Values estimated by a neural network for known or invented materials (not first-principles results):

ML-r²SCAN+rVV10 run on Bi₂CaBa₂ (10-11) (space group P-3m1) finished: predicted E_g,surf = 0.46 eV
ML-r²SCAN run on RuCa₄O₆ (11-20) (space group R-3c) finished: predicted E_g,surf = 0.48 eV
ML-r²SCAN+U run on NiSrK₂F₆ (110) (space group I4/mmm) finished: predicted E_g,surf = 4.36 eV
ML-r²SCAN run on Ba₃Ge₆O₁₂N₂ (0001) (space group P-3) finished: predicted E_g,surf = 3.88 eV